Machine-learning estimates, not calculations

{"formula": "PrMg₂(100) [Fd3̄m] on top of NbN(100) [Fm3̄m]", "xc": "surrogate r2SCAN+rVV10", "work of separation W_sep [J/m^2]": 2.2}
{"formula": "Pt₂Si(112) [I4/mmm] on top of V(100) [Im3̄m]", "xc": "surrogate r2SCAN+rVV10", "work of separation W_sep [J/m^2]": 4.4}
{"formula": "MgB₂(101̄1) [P6/mmm] on top of V₆Si₅(010) [Ibam]", "xc": "surrogate r2SCAN+rVV10", "work of separation W_sep [J/m^2]": 3.1}
{"formula": "Ag(111) [Fm3̄m] on top of Sr(0001) [P6₃/mmc]", "xc": "surrogate r2SCAN+rVV10", "work of separation W_sep [J/m^2]": 1.7}
{"formula": "Ti₅Si₃(101̄0) [P6₃/mcm] on top of Ni₃S₂(213̄1) [R32]", "xc": "surrogate r2SCAN+rVV10", "work of separation W_sep [J/m^2]": 3.3}
{"formula": "P4/mmm CuAu(001) on Cmcm SrSn(111)", "xc": "surrogate r2SCAN+rVV10", "work of separation W_sep [J/m^2]": 2.1}
{"formula": "TiN(001) bonded to BaWO₄(001)", "xc": "surrogate r2SCAN+rVV10", "remark": "this method failed a lab check: a work of adhesion's change between two substrates", "work of separation W_sep [J/m^2]": 0.8}
{"formula": "Im-3m Na(110) on C2/m Ti8Se3(001)", "xc": "surrogate r2SCAN+rVV10", "work of separation W_sep [J/m^2]": 1}
{"formula": "YCo₅(112̄1) [P6/mmm] on top of NbB₂(101̄1) [P6/mmm]", "xc": "surrogate r2SCAN+rVV10", "work of separation W_sep [J/m^2]": 3.9}
{"formula": "RuAl(110) [Pm3̄m] on top of Ti₃AlC(100) [Pm3̄m]", "xc": "surrogate r2SCAN+rVV10", "work of separation W_sep [J/m^2]": 4.2}
{"formula": "ZrS(001) [P4/nmm] on top of HfSi(110) [Pnma]", "xc": "surrogate r2SCAN+rVV10", "work of separation W_sep [J/m^2]": 1.3}
{"formula": "R-3 CaSnO3(10-14) on Cmc21 HfGeTe4(010)", "xc": "surrogate r2SCAN+rVV10", "work of separation W_sep [J/m^2]": 0.3}